Learned estimates of DFT results for known or invented materials

CaFe4Rh5 (space group P4/mmm, no. 123) by ML-r2SCAN meta-GGA -> absorptive part of the interband relative permittivity at 5 eV 6.25